# Learned estimates of DFT results for real and hypothetical materials (not simulated directly)

ML-r²SCAN gives orthorhombic La<sub>4</sub>ZnSi<sub>3</sub> [Pmm2, no. 25] an estimated electronic band gap of 0.00 eV.
ML-r²SCAN gives tetragonal SrTiNbP<sub>2</sub> [I-4m2, no. 119] an estimated electronic band gap of 0.00 eV.
ML-r²SCAN gives orthorhombic Cd<sub>4</sub>In<sub>2</sub>SnGeSb<sub>4</sub>Au<sub>4</sub> [Fmmm, no. 69] an estimated electronic band gap of 0.00 eV.
ML-r²SCAN+rVV10 predicts that monoclinic ScLu<sub>5</sub>Te<sub>3</sub>S<sub>6</sub> [P2<sub>1</sub>/c, no. 14] has an estimated electronic band gap of 1.31 eV.
ML-r²SCAN+rVV10 gives tetragonal ZnGa<sub>2</sub>Se<sub>4</sub> (zinc gallium selenide) [I-42m, no. 121] an estimated electronic band gap of 1.63 eV.
ML-r²SCAN gives tetragonal Ba<sub>5</sub>Ge<sub>2</sub>Si [P4/m, no. 83] an estimated electronic band gap of 0.00 eV.
ML-r²SCAN predicts that CuAu8In2 [C2/m] has an estimated electronic band gap of 0.00 eV.
ML-r²SCAN predicts that triclinic BaLaPo<sub>4</sub>Ge<sub>4</sub> [P1, no. 1] has an estimated electronic band gap of 0.00 eV.
ML-r²SCAN+rVV10 gives monoclinic GeTa<sub>2</sub>O<sub>7</sub> [P2<sub>1</sub>/c, no. 14] an estimated electronic band gap of 3.37 eV.
ML-r²SCAN predicts that monoclinic Ti<sub>5</sub>NbV<sub>9</sub>N<sub>13</sub> [Cm, no. 8] has an estimated electronic band gap of 0.00 eV.
ML-r²SCAN predicts that tetragonal ErMn<sub>3</sub>B [P4mm, no. 99] (remark: 4f levels left out) has an estimated electronic band gap of 0.00 eV.
ML-r²SCAN gives orthorhombic CuSiTe [Pca2<sub>1</sub>, no. 29] an estimated electronic band gap of 0.00 eV.